Values estimated by a neural network (not first-principles results)

[ML-r²SCAN] RhSi on GaN(10-10): γ_int = 1.64 J m⁻²
[ML-DD-RSH-CAM] BaMg5Bi4 (P-3m1), Ni_{Mg} (remark: further charges may be stable): E(1+/0) - E_VBM = 0.01 eV
[an ML model of a learned potential] amorphous Sc0.35Ta0.3Si0.27Sr0.08O1.895: density = 4.78 g/cm^3
[ML-r²SCAN with HSE06 band edges] GaAs (F-43m), Mg_{Ga} (remark: further charges may be stable): E(0/1-) - E_VBM = 0.02 eV
[ML-r²SCAN, quasi-harmonic to first order] D019 Ni3Al: r²SCAN orientation-averaged coefficient of linear thermal expansion at room temperature = 10.8 ppm/°C
[an ML model of a dielectric-dependent hybrid + spin-orbit coupling] junction between PbGe0.75Ti0.25O3 and SrZrO3, strained to Ba0.5Pb0.5Hf0.25Sn0.75O3 (001) (remark: this method failed a lab check): ΔEc (SrZrO3 relative to PbTi0.25Ge0.75O3) = 2.25 eV
[ML-r²SCAN+rVV10 with HSE06 band edges] tetragonal CuInSe2(101) with an orthorhombic AlInN2(010) [wurtzite (10-10)] overlayer: ΔEv (AlInN2 relative to CuInSe2) = -1.06 eV
[ML-r²SCAN] amorphous Hf79Sn21 oxide (remark: a learned potential made the glass): static relative permittivity = 17.9